hafnium titanium zirconium oxide glass (Ti/(Hf+Ti+Zr) = 0.36, Zr/(Hf+Ti+Zr) = 0.14) by ML-r2SCAN+rVV10 (remark: a learned potential made the glass) → energy of formation -3.57 eV/atom
interface between zinc(0001) and Al-terminated lithium aluminate (101) by ML-r2SCAN+rVV10 (remark: this method failed a lab check) → work of separation 0.85 J m⁻²
a-Nb0.6Hf0.4O2.3/4H-SiC by ML-r2SCAN with hybrid band edges (remark: a learned potential made the glass; this method failed a lab check) → electron barrier height -0.05 eV
rhombohedral In12Sn6Ir2Ru4Rh3 (R3m) by ML-DFT-r2SCAN → plasma frequency 3.01 eV
cubic GeMo4Se8 (F-43m) by ML-r2SCAN+rVV10 → predicted Eg 0.21 eV
Ni3BaO4 (Cmmm) by ML-r2SCANh (remark: without LO-TO splitting) → highest Γ-point phonon frequency 654 cm-1
orthorhombic CaZnO2 (211) (Pna21), from the bulk band edges by ML-DFT-r2SCAN → ionization energy 4.75 eV
trigonal Cs2Al2SnS6 (P3) by ML-DFT-r2SCAN → effective mass of electrons 0.78 m_0
N dissolved in Ir at 600 K by ML-DFT-r2SCAN → free energy change per solute atom on segregation from the bulk to grain boundaries -1.17 eV
Au, isolated Si impurity by ML-DFT-r2SCAN → impurity solution energy relative to its pure element 0.98 eV
InGaP2(100) [zincblende (110)] grown on barium zinc fluoride (110) by ML-r2SCAN+rVV10 (remark: this method failed a lab check) → work of separation 0.93 J m⁻²
β-(Al0.375Ga0.625)2O3–β-Al0.5In0.5GaO3 heterointerface grown on β-Al0.75In0.5Ga0.75O3(001) by an ML model of a dielectric-dependent hybrid+SOC (remark: this method failed a lab check) → valence band offset Ev(first layer) − Ev(second layer) -0.18 eV
trigonal Bi4Ni3S9 (P-31c), sulfur self-interstitial (S_i), in the growth regime where the defect forms most readily by ML-r2SCAN+rVV10 with HSE06 band edges (remark: further charges may be stable) → defect formation energy E^f for a mid-gap Fermi level 0.94 eV
PdAu2F8 (P21/c), (010) surface, from the bulk band edges by ML-DFT-r2SCAN → ionization energy 8.89 eV
amorphous Sn56In32Ga12 oxide by ML-r2SCAN+rVV10 (remark: a learned potential made the glass) → density 6.57 g/cm^3
MgSn2F6 (I41/a), (110) surface by ML-DFT-r2SCAN → ionization energy 6.47 eV